formula  space group  theory  slope of E_g versus pressure [meV/GPa]
C18H16CoN6O2Mo2  #2  ML-r2SCAN+rVV10  -17
O5 Te1 Zn2  #107  ML-DFT-r2SCAN  30